Approximate values: calculated results with some random noise added.

For the energy relative to the main interface site (in place of Si, in the first atomic layer of Si) for Sn substituting for Ge or Si at the Si0.75Ge0.25/Si(110) heterointerface (incorporated dose: 1.19x10^14 at/cm2) (remark: the alloy is an ordered stand-in), the approximate DFT-HSE06 value is about 0.0 eV.
With exchange and correlation described by approximate DFT-HSE06, the segregation energy (from the interior of Ge) for In substituting for Ge or Si at the interface of Ge grown on Si0.25Ge0.75(001) (incorporated dose: 1.59x10^14 at/cm2) (remark: the alloy is an ordered stand-in) is 0.00 eV.
In approximate DFT-HSE06, the transition level below conduction band (+1/-1) associated with the indium-vacancy pair (In_Hf–V_O) in baddeleyite-type HfO2 is 2.05 eV.
Modelling sample 1 of the Ge/amorphous Ti0.50Ge0.50 junction with Ge replaced by P at site 6 of the film (neighbour shell of 7 Ti and 1 Ge) with approximate r²SCAN (VASP, relaxed), one finds that the segregation energy from the bulk is about -1.73 eV.
